Machine-learning estimates for materials that may not exist (not calculations).

| formula | space group | system | functional | remark | result |
|---|---|---|---|---|---|
| a-P2O5/ML MoSe2 interface | - | - | ML-r2SCAN with hybrid band edges | a learned potential made the glass; this method failed a lab check | electron barrier 2.09 eV |
| C8H11N5O3 | No. 2 | - | ML-r2SCAN+rVV10 | - | formation energy -0.27 eV/atom |
| K1 Mo2 O7 Rb1 | No. 6 | - | ML-r2SCAN+rVV10 | - | bulk modulus 33.4 GPa |
| WC contact to GaP(100) | - | - | ML-r²SCAN | - | interface energy 2.39 J/m² |
| a-Si0.9Ga0.1O1.42P0.35/Si interface | - | - | ML-r2SCAN with hybrid band edges | a learned potential made the glass; this method failed a lab check | electron barrier 2.64 eV |
| Ag4 F1 O1 | No. 2 | - | ML-HSE | - | predicted band gap 0.00 eV |
| film of CuAu(101) on Ta2O5(110) | - | - | ML-r2SCAN+rVV10 with HSE06 band edges | - | electron barrier 2.17 eV |
| amorphous Si78Mo18Ba4 oxide | - | - | ML-r²SCAN | a learned potential made the glass | static dielectric constant 5.25 |
| Sr5Mg3Ge8Bi6Pd2 | P-4m2 | - | ML-r²SCAN | - | formation energy -0.47 eV/atom |
| Fe4 Ga8 Ti1 | No. 139 | - | ML-r²SCAN | - | bulk modulus 119 GPa |
| Ac1 Ag1 S6 Sb2 | No. 2 | - | ML-r2SCAN and r2SCAN+rVV10 | - | static dielectric constant 23.9 |
| Cd2(TeSe4)(SeH)2 | C2/c | (010) surface | ML-r²SCAN | - | ionization energy 5.45 eV |